Approximate values: calculated results with some random noise added.

Note on substitutional As on Si site 1 of plane 1, with 4 Si nearest neighbors, in sample 1 of an amorphous Pt$_{0.50}$Si$_{0.50}$ contact to Si: electron injection barrier shift with approximate HSE06 with spin–orbit coupling is -0.46 eV.
The entry for crystalline HfZrN2 on amorphous Al2O3 with 7 O/nm² between them (remark: a learned potential made the glass) records the approximate r²SCAN rigid work of separation as 3.7 J/m2.
Next is Ti migration by the vacancy mechanism in HfO2 (Pca21, polar orthorhombic, on Hf's site, paired with a vacancy of Hf, charge -4), where approximate r²SCAN puts the max. E$_{TS}$ over solute jumps at about 2.78 eV.
The approximate r²SCAN prediction for the barrier to migration in the [0 1 0] direction of diffusion of the Y$_{Ga}$-V$_{Ga}$ complex in gallia (C2/m, β-phase, q = -3) (remark: r2SCAN's barrier changed by +0.34 eV from the smaller supercell to the larger, so it may not be converged in the cell's size; In r2SCAN a form with the empty site further from the guest, or the host further rearranged, lies up to 0.2 eV below the lowest compact form) is 1.82 eV.
In this work, the E$_{rel}$ (lowest found at r = 4.8 Å, q = 0, zero at the nearest pair) for the C$_{As}$-Si$_{In}$ associate in CuAu-type In$_{0.5}$Ga$_{0.5}$As (alloy in an ordered configuration) (remark: C_As–Si_In(0) can rearrange into a lower defect) at the approximate r²SCAN level is about 0.03 eV.
The approximate r²SCAN prediction for the impurity segregation energy (interface minus bulk Al$_{0.5}$Ga$_{0.5}$As) of the Zn-for-Al or Zn-for-Ga substitution at the heterointerface of Al$_{0.5}$Ga$_{0.5}$As on (001)-oriented GaAs (1.56 × 10¹⁴ atoms per square centimeter) is -0.16 eV.
[approximate HSE] The max. E$_{TS}$ over solute jumps for diffusion of the Be$_{Ga}$-V$_{Ga}$ complex in gallium monoarsenide (F$\bar{4}$3m, zinc-blende, q = -4) (remark: The guest and the vacancy have formal charges of one sign, so they may repel, and be kept together only by the definition) is about 2.2 eV.
For a system consisting of Cu on Zn's site next to Na on Zn's site in wurtzite ZnO (P63mc) (remark: a level of Na_Zn may be missing), the approximate HSE pairing energy for neutral pair from neutral constituents (positive if bound) is about 0.4 eV.
With exchange and correlation described by approximate HSE, the max. E$_{TS}$ over solute jumps for Si migration by the vacancy mechanism in La2O3 (P-3m1, hexagonal, on La's site, paired with a vacancy of La, charge -2) (remark: The lowest form's or the saddle's largest moves, in the smaller cell and then in HSE06, add up to over 0.8 Å, so HSE06's value is less sure) is about 1.92 eV.
Approximate HSE predicts the pairing energy for Fermi energy at mid-gap (positive if bound) for the Cd$_{In}$-Cd$_{In}$ associate in zincblende indium monophosphide (F$\bar{4}$3m) to be -0.58 eV.
For Re migration by the vacancy mechanism in Mo (Im-3m, bcc, on Mo's site, paired with a vacancy of Mo), the approximate r²SCAN activation energy for diffusion is about 4.65 eV.
Our approximate HSE estimate of the barrier to migration in the [0 0 1] direction for Cr diffusing interstitially in tin(IV) oxide (P4$_2$/mnm, rutile, q = +3, unpaired electrons: 3) (remark: By the program's test, r2SCAN's top is a crossing of two electronic states, and not a smooth saddle) is 1.55 eV.
